Estimates for ideal, clean interfaces

* tin diselenide (0001) (P-3m1) deposited on tin dioxide (100) (P42/mnm): ML-estimated r2SCAN+rVV10 W_sep 0.29 J m-2
* BaAg5 (0001) (P6/mmm) deposited on lithium fluoride (100) (Fm-3m): ML-estimated r2SCAN+rVV10 (remark: this method failed a lab check: work of separation) W_sep 0.45 J m-2
* Ir3Si4 (100) (Pnma) deposited on MgBe2N2 (10-11) (P-3m1): ML-estimated r2SCAN+rVV10 (remark: this method failed a lab check: work of separation) W_sep 1.08 J m-2
* Ni3Sn4 (100) (C2/m) deposited on rhodium (100) (Fm-3m): ML-estimated r2SCAN+rVV10 W_sep 3.56 J m-2
* NbPd3 (112) (I4/mmm) deposited on calcium (110) (Fm-3m): ML-estimated r2SCAN+rVV10 W_sep 2.33 J m-2
* copper (111)/cadmium fluoride (110): ML-estimated r2SCAN+rVV10 (remark: this method failed a lab check: a work of adhesion's change between two substrates) W_sep 1.05 J m-2
* titanium trialuminide (101) (I4/mmm) deposited on BiTi8O7 (010) (Cmmm): ML-estimated r2SCAN+rVV10 W_sep 2 J m-2
* titanium diselenide (0001) (P-3m1) deposited on dititanium nitride (110) (P42/mnm): ML-estimated r2SCAN+rVV10 W_sep 2.84 J m-2
* molybdenum diboride (10-14) (R-3m) deposited on scandium niobate (11-1) (P2/c): ML-estimated r2SCAN+rVV10 (remark: this method failed a lab check: work of separation) W_sep 1.47 J m-2
* Fm-3m Co2MnSi(111) on Pbcn Mo2C(010): ML-estimated r2SCAN+rVV10 W_sep 4.79 J m-2
* LiZn (100) (Fd-3m) deposited on BaAg5 (0001) (P6/mmm): ML-estimated r2SCAN+rVV10 W_sep 1.79 J m-2
* Ga2AsP (001) (P-4m2) [zincblende (100)] deposited on zinc phosphide (001) (P42/nmc): ML-estimated r2SCAN+rVV10 W_sep 1.13 J m-2